Estimated by a model fitted to DFT

rhombohedral CsICl$_{2}$ (01$\bar{1}$2) on a perovskite YScO$_{3}$ (110) substrate by ML-predicted r2SCAN+rVV10 → W$_{sep}$ 0.5 J/m2
orthorhombic HfSi (110) on a β-In$_{2}$S$_{3}$ (001) substrate by ML-predicted r2SCAN+rVV10 (remark: this method failed a lab check: work of separation) → W$_{sep}$ 1.3 J/m2
cubic InP (100) on an orthorhombic Ba$_{3}$P$_{4}$ (010) substrate by ML-predicted r2SCAN+rVV10 → W$_{sep}$ 1 J/m2
R3c BiAlO3(11-20) on P42/mnm CoF2(100) by ML-predicted r2SCAN+rVV10 → W$_{sep}$ 1.9 J/m2
Fm-3m Li3Sb(100) on Fm-3m CaO(100) by ML-predicted r2SCAN+rVV10 → W$_{sep}$ 0.9 J/m2
I4/mcm Zr2Si(101) on Fd-3m Si(110) by ML-predicted r2SCAN+rVV10 (remark: this method failed a lab check: work of separation) → W$_{sep}$ 2.9 J/m2
hexagonal Pt$_{2}$Ge (11$\bar{2}$1) on a tetragonal TiSb$_{2}$ (110) substrate by ML-predicted r2SCAN+rVV10 → W$_{sep}$ 2.4 J/m2
bcc Na (110) on an orthorhombic Zr$_{3}$AlN (021) substrate by ML-predicted r2SCAN+rVV10 → W$_{sep}$ 1.2 J/m2
cubic K$_{2}$O (111) on a rhombohedral Al$_{4}$C$_{3}$ (0001) substrate by ML-predicted r2SCAN+rVV10 → W$_{sep}$ 0.3 J/m2
scheelite-structured PbWO$_{4}$ (001) with a W (110) overlayer by ML-predicted r2SCAN+rVV10 (remark: this method failed a lab check: a work of adhesion's change between two substrates) → W$_{sep}$ 1.4 J/m2
Pt(111) on CoSi2(111) (fluorite structure) by ML-predicted r2SCAN+rVV10 (remark: this method has passed no lab check, and failed one on pairs that react) → W$_{sep}$ 4.4 J/m2
delafossite PtCoO$_{2}$ (11$\bar{2}$0) on a marcasite-type CuSe$_{2}$ (001) substrate by ML-predicted r2SCAN+rVV10 → W$_{sep}$ 1.4 J/m2
cubic YPt$_{3}$ (110) on a cubic GaAs (110) substrate by ML-predicted r2SCAN+rVV10 (remark: this method failed a lab check: work of separation) → W$_{sep}$ 2.8 J/m2
fcc Cu (100) on a β-WP$_{2}$ (010) substrate by ML-predicted r2SCAN+rVV10 → W$_{sep}$ 2.3 J/m2
cubic Laves phase ZrW$_{2}$ (110) on a fcc Pt (111) substrate by ML-predicted r2SCAN+rVV10 → W$_{sep}$ 6.2 J/m2
cubic TmMg (110) on a NaCl-type HoAs (100) substrate by ML-predicted r2SCAN+rVV10 → W$_{sep}$ 1.7 J/m2
hexagonal WN (10$\bar{1}$0) on a tetragonal PrOI (001) substrate by ML-predicted r2SCAN+rVV10 (remark: this method failed a lab check: work of separation) → W$_{sep}$ 0.3 J/m2
R-3m GaGeTe(0001) on R-3m BaSiF6(11-20) by ML-predicted r2SCAN+rVV10 → W$_{sep}$ 0.2 J/m2
fcc Pt (100) on a cation-ordered rock-salt Li$_{3}$NbO$_{4}$ (100) substrate by ML-predicted r2SCAN+rVV10 (remark: this method failed a lab check: work of separation) → W$_{sep}$ 1 J/m2
Pbcn FeAl3Si2(100) on Ibam SiSe2(010) by ML-predicted r2SCAN+rVV10 (remark: this method failed a lab check: work of separation) → W$_{sep}$ 0.3 J/m2
antiperovskite Ti$_{3}$InN (100) on a tetragonal TiAl$_{3}$ (001) substrate by ML-predicted r2SCAN+rVV10 → W$_{sep}$ 3.4 J/m2
zircon-structured HfSiO$_{4}$ (100) with a Cr (110) overlayer by ML-predicted r2SCAN+rVV10 (remark: this method failed a lab check: a work of adhesion's change between two substrates) → W$_{sep}$ 1.3 J/m2
Na(110) on HfO2(−111) (baddeleyite structure) by ML-predicted r2SCAN+rVV10 (remark: this method failed a lab check: a work of adhesion's change between two substrates) → W$_{sep}$ 0.6 J/m2
Pm-3m CoAl(111) on Fm-3m Ni(111) by ML-predicted r2SCAN+rVV10 → W$_{sep}$ 4.2 J/m2
rhombohedral LaCuO$_{3}$ (11$\bar{2}$0) on an orthorhombic Na$_{2}$PtO$_{2}$ (001) substrate by ML-predicted r2SCAN+rVV10 (remark: this method failed a lab check: work of separation) → W$_{sep}$ 1.2 J/m2
NaCl-type ErAs (100) on a hexagonal NbSi$_{2}$ (0001) substrate by ML-predicted r2SCAN+rVV10 → W$_{sep}$ 1.9 J/m2
orthorhombic CoGe$_{2}$ (110) on an orthorhombic Ba$_{3}$P$_{4}$ (010) substrate by ML-predicted r2SCAN+rVV10 (remark: this method failed a lab check: work of separation) → W$_{sep}$ 1.6 J/m2
orthorhombic Ru$_{5}$Si$_{3}$ (100) on an α-Al (111) substrate by ML-predicted r2SCAN+rVV10 → W$_{sep}$ 4.1 J/m2
P63/mmc Dy(0001) on Pm-3m ScAl3(111) by ML-predicted r2SCAN+rVV10 → W$_{sep}$ 2.3 J/m2
zinc-blende ZnTe (110) on a PbFCl-type BaHCl (001) substrate by ML-predicted r2SCAN+rVV10 → W$_{sep}$ 0.2 J/m2
CuAl2-structured Ni$_{2}$B (101) with a Ta (110) overlayer by ML-predicted r2SCAN+rVV10 (remark: this method has passed no lab check, and failed one on pairs that react) → W$_{sep}$ 4.9 J/m2
fcc Co (100) on a Ruddlesden-Popper Ca$_{3}$Ti$_{2}$O$_{7}$ (100) substrate by ML-predicted r2SCAN+rVV10 (remark: this method failed a lab check: work of separation) → W$_{sep}$ 1 J/m2